# Learned estimates of DFT results for known or invented materials

ML-r²SCAN run on cobalt-iron-boron metallic glass (69 at.% Co, 6 at.% Fe and 25 at.% B) (remark: a learned potential made the glass) finished: mean coordination number = 12.1
ML-r2SCAN+rVV10 run on amorphous germanium-antimony-selenium (8 at.% Ge, 21 at.% Sb and 71 at.% Se) (remark: a learned potential made the glass) finished: mean coordination number = 2.4
ML-r²SCAN run on tungsten-tantalum-hafnium metallic glass (76 at.% W, 15 at.% Ta and 9 at.% Hf) (remark: a learned potential made the glass) finished: mean coordination number = 12.8
ML-r²SCAN run on cobalt-tantalum-zirconium metallic glass (55 at.% Co, 26 at.% Ta and 19 at.% Zr) (remark: a learned potential made the glass) finished: mean coordination number = 12.4
ML-r²SCAN run on iron-cobalt-lanthanum metallic glass (64 at.% Fe, 21 at.% Co and 15 at.% La) (remark: a learned potential made the glass) finished: mean coordination number = 12.1
ML-r2SCAN+rVV10 run on amorphous yttrium-tellurium-selenium-sulfur (34 at.% Y, 13 at.% Te, 41 at.% Se and 12 at.% S) (remark: a learned potential made the glass) finished: mean coordination number = 4.7
ML-r2SCAN+rVV10 run on amorphous lanthanum-silver-selenium (22 at.% La, 11 at.% Ag and 67 at.% Se) (remark: a learned potential made the glass) finished: mean coordination number = 4.3
ML-r2SCAN+rVV10 run on amorphous C27N23Si33H17 at 2.807 g/cm³ (remark: a learned potential made the glass; the potential biases the coordination) finished: mean coordination number = 3.6